Estimated by a model fitted to DFT

## zinc-blende GaSb in F-43m, complex of N at a Sb site and a Cu interstitial
surrogate HSE06 results
remark: shallow levels aren't counted
energy of the +1/0 transition above the valence band top: 0.59 eV

## silicon, nearest-neighbour pair of the O_Si substitutional defect and Re on the Si sublattice
ML-estimated HSE06 results
remark: shallow levels aren't counted
(+1/0) level measured from the valence band maximum: 0.87 eV